# A fitted model's guesses for known or invented materials (not first-principles results)

[ML-r2SCAN+rVV10] orthorhombic Cl4 K1 Tl1 (Pnna): predicted V(∂Eg^dir/∂V) = 0.8 eV